Estimated by a model fitted to DFT

crystal; functional; remark; ideal work of separation (W_sep) [J m⁻²]
CaSnO3(10-14) [R-3] grown on GdScO3(001) [Pnma]; surrogate r2SCAN+rVV10; -; 2.43
Ti3SiC2(0001) [P63/mmc] grown on Cu2O(111) [Pn-3m]; surrogate r2SCAN+rVV10; this method failed a lab check: work of separation; 5.18
RbCl(100) [Fm-3m] grown on LaOBr(001) [P4/nmm]; surrogate r2SCAN+rVV10; -; 0.15
Pm-3m ScPt(111) on P212121 BeO2H2(011); surrogate r2SCAN+rVV10; this method failed a lab check: work of separation; 0.98
Cmcm CrB(010) on Pnma AlO2H(100); surrogate r2SCAN+rVV10; this method failed a lab check: work of separation; 1.07
ZnO(10-10) [P63mc] grown on Ca2Sn(001) [Pnma]; surrogate r2SCAN+rVV10; -; 1.82
P63mc InN(0001)A on P-1 HfZrO4(001) [baddeleyite (001)]; surrogate r2SCAN+rVV10; -; 2.14
LaCd(110) [Pm-3m] grown on PtGe2(101) [Pnnm]; surrogate r2SCAN+rVV10; -; 2.44
SmRh(110) [Pm-3m] grown on Fe4N(100) [Pm-3m]; surrogate r2SCAN+rVV10; -; 3.33
Co2MnGa(110) [Fm-3m] grown on Sb2Se3(100) [Pnma]; surrogate r2SCAN+rVV10; this method failed a lab check: work of separation; 1.71
ZrGe(110) [Pnma] grown on HfW2(100) [Fd-3m]; surrogate r2SCAN+rVV10; -; 4.07
I-42m Zr3GeO8(101) on F-43m CuBr(110); surrogate r2SCAN+rVV10; -; 0.88
LaBi(100) [Fm-3m] grown on Ta2Se3(10-1) [P21/m]; surrogate r2SCAN+rVV10; -; 0.63
NiGe(011) [Pnma] grown on Pt(100) [Fm-3m]; surrogate r2SCAN+rVV10; -; 3.62
Pm-3m FeNi3(110) on Fm-3m Au(110); surrogate r2SCAN+rVV10; -; 3.21
LaRu2(110) [Fd-3m] grown on ErAuSn(110) [F-43m]; surrogate r2SCAN+rVV10; this method failed a lab check: work of separation; 2.96